Approximate values from a learned model for known or invented materials (not calculations).

We ran ML-GGA-PBEsol on Cr₂Ge₂Ta₅ in P1, no. 1 and found that its estimated band gap is 0.00 eV.

We ran ML-RPBE on the (110) surface of Cu₄LaMg₈ in I4/mmm, no. 139 and found that its RPBE-calculated oxygen adsorption energy ΔE_O* is -2.13 eV.

When NaYS₂(101̄4) deposited on Mg₃Sb₂(101̄1) is calculated with ML-r2SCAN+rVV10 with HSE06 band edges, the ΔE_v (NaYS₂ relative to Mg₃Sb₂) is -2.54 eV.

We ran ML-r2SCAN with HSE06 band edges on zirconium incorporated on the yttrium sublattice in GaO₃Y in Pnma, no. 62 (remark: further charges may be stable) and found that its trap level E_t − E_v (+1/0) is 5.15 eV.

We ran ML-r2SCAN+rVV10 on In₁₁Mg₄Sb in Cm, no. 8 and found that its estimated band gap is 0.00 eV.

We ran ML-r2SCAN with HSE06 band edges on Sm on 4H-SiC(000-1) (remark: this method failed a lab check; 4f levels left out) and found that its Φ_Bn is 2.24 eV.

When the AlAs₁₋ₓSbₓ (x = 0.4375)/Ge interface grown on GaAs(001) is calculated with ML-HSE06 + spin-orbit coupling (remark: this method failed a lab check), the ΔE_c (Ge relative to AlAs₀.₅₆₂₅Sb₀.₄₃₇₅) is 0.10 eV.

When a-HfH (atomic ratio Hf:H = 52:48, mass density 2.788 g cm⁻³) is calculated with ML-r2SCAN+rVV10 (remark: a learned potential made the glass), the per-atom formation energy is -0.24 eV/atom.

We ran ML-r2SCAN with HSE06 band edges on nitrogen in an interstitial position in Cu₂O₄W in P1̄, no. 2 (in the growth limit that most favours this defect) (remark: further charges may be stable) and found that its defect formation energy E^f for a mid-gap Fermi level is 3.30 eV.

We ran ML-r2SCAN+rVV10 on AsBrNa₄ in C2/c, no. 15 and found that its effective mass of holes is 1.77 mₑ.

When a-Ta–Si–Hf–O (11.3 at.% Ta, 10.4 at.% Si, 9.7 at.% Hf and 68.6 at.% O) is calculated with ML-r²SCAN (remark: a learned potential made the glass), the low-frequency dielectric constant is 11.2.

We ran ML-r²SCAN on NbNi₅S in P4/mmm, no. 123 and found that its heat of formation is -0.24 eV/atom.

When F₄FrMnNSi in Pm3̄m, no. 221 (300 K) is calculated with ML-r2SCAN+U, the lattice thermal conductivity without isotope scattering is 2.96 W/m·K.

We ran ML-r²SCAN on amorphous As61Y39 oxide (remark: a learned potential made the glass) and found that its estimated E_g including tail states is 3.69 eV.

When BaRh2SiP in I-42m is calculated with ML-r²SCAN, the rigidity modulus is 43.4 GPa.

We ran ML-r2SCAN+rVV10 with HSE06 band edges on Im-3m K(110) on Fm-3m CdF2(111) (remark: this method failed a lab check) and found that its Φ_Bn is -0.04 eV.

When hydrogen in an interstitial position in GeO₄Pd in C2/m, no. 12 is calculated with ML-r2SCAN+rVV10 with HSE06 band edges (remark: further charges may be stable), the trap level E_t − E_v (+1/0) is 2.19 eV.

We ran ML-r2SCAN with HSE06 band edges on AlGaSb₂(110) contacted by LaNi₃ (remark: this method failed a lab check) and found that its Φ_Bn is 0.28 eV.

We ran ML-r2SCAN+rVV10 on CaF₂(111) on a cubic LaAlO₃(110) substrate (remark: this method failed a lab check) and found that its work of separation is 1.30 J/m2.

When the (001) surface of Bi₂Pd₃Te₂ in C2/m, no. 12 is calculated with ML-RPBE, the OH adsorption energy (RPBE) is 0.71 eV.

When the (110) surface of CoErSb in F4̄3m, no. 216 is calculated with ML-r²SCAN, the E_vac − E_F is 3.61 eV.

We ran ML-r²SCAN on a neutral germanium-site vacancy in Co₂Cu₆FeGe₃O₁₂ in P1̄, no. 2 (at the Ge-rich extreme) and found that its energy of formation is 2.73 eV.

When AsLaPSc in P3̄m1, no. 164 is calculated with ML-GGA-PBEsol, the heat of formation is -1.47 eV/atom.

When Ga on Sn's site in ZnSnF6 in R-3 is calculated with ML-r2SCAN with HSE06 band edges (remark: further charges may be stable), the trap level E_t − E_v (0/−1) is 2.52 eV.